Surrogate-model predictions

| Crystal | Space group | System | Method | Neutral binding energy [eV] |
|---|---|---|---|---|
| HfO2 | Pca21 | N-on-O substitution in the first coordination shell of a single Cu atom replacing Hf | estimated HSE06 | 3.37 |